About these data: all values are estimated by a machine-learned model of the named method and are neither calculated nor measured. Some random noise has been added.

If surrogate r2SCAN+rVV10 is used for the Ca(111)/Al-terminated 211 MAX-structured V2AlC(0001) interface after the addition of Cl at 8.6 atoms per nm² (remark: this method has passed no lab check, and failed one on pairs that react), the resulting impurity-modified work of separation is 1.00 J/m2.
[surrogate DFT (r2SCAN)] The relaxed adhesion energy (work per area to split the interface, minimized over which surface keeps the impurity) for TiN(001) on ζ-Fe2N-structured Mo2C(111) with 4.8e14 atoms/cm² of B trapped beneath the film (remark: not checked against measurements) is 1.80 J/m2.
When Zn(0001) on Al-terminated 211 MAX-structured Ti2AlC(0001) with an amount of O equivalent to 0.44 ML trapped beneath the film (remark: this method has passed no lab check, and failed one on pairs that react) is treated with surrogate r2SCAN+rVV10, the relaxed work of separation (cost per unit area of detaching the film, with the impurity on the more favourable face) is 0.88 J/m2.
In the surrogate DFT (r2SCAN) description of a layer of Ta(110) on a substrate of Fe2P-structured Pd2Si(10-11) with a sheet density of 3.5e14 S atoms per cm² sandwiched between them (remark: not checked against measurements), the relaxed separation work is 1.2 J/m2.
The surrogate DFT (r2SCAN) prediction for the relaxed work of separation of TiAl(101) in contact with HfO2(001) (tetragonal zirconia type) across an interface containing O at 0.42 monolayer coverage (remark: not checked against measurements) is 1.4 J/m2.
For the Nb(110)/tugarinovite-structured MoO2(010) interface after the addition of P at a coverage of 0.30 ML (remark: this method has passed no lab check, and failed one on pairs that react), the relaxed separation work expected from surrogate r2SCAN+rVV10 is 3.1 J/m2.
The surrogate DFT (r2SCAN) data give the work of separation (relaxed, with the impurity staying on whichever surface gives the lower energy) for an interface holding C at 0.45 monolayer coverage between TiN(001) and B-type pentoxide-structured Nb2O5(111) (remark: not checked against measurements) as 0.0 J/m2.
Density functional theory with surrogate r2SCAN+rVV10 puts the work of separation (relaxed separated slabs minus the joined interface, per unit area, with the impurity on its preferred side) for Rh(111) on rutile-structured MgF2(101) with an amount of F equivalent to 0.59 ML where the two meet (remark: this method failed a lab check: a work of adhesion's change between two substrates) at 0.6 J/m2.
In the surrogate DFT (r2SCAN) description of W(110) on SiO2(0001) (quartz type) with 10.9 atoms/nm² of F between them (remark: not checked against measurements), the relaxed separation work is about 0.0 J/m2.
The relaxed work of separation (impurity left on the energetically preferred surface) for a film of CuPd(110) on rutile-structured MgF2(101) with 6.9 F atoms per square nanometre at the interface (remark: this method failed a lab check: a work of adhesion's change between two substrates), according to surrogate r2SCAN+rVV10, is 1.1 J/m2.
The short answer is that the surrogate DFT (r2SCAN) relaxed separation work (lower of the values for leaving the impurity on the film or on the substrate) for Ba(110) on Zr-terminated aluminium diboride-structured ZrB2(0001) with P at 13.5 atoms per nm² where the two meet (remark: not checked against measurements) is 1.96 J/m2.
Our surrogate DFT (r2SCAN) estimate of the relaxed interfacial work of separation for NiAl(110)/fluorite-structured ThO2(111) with a sheet density of 5.3e14 C atoms per cm² between film and substrate (remark: not checked against measurements) is 0.4 J/m2.
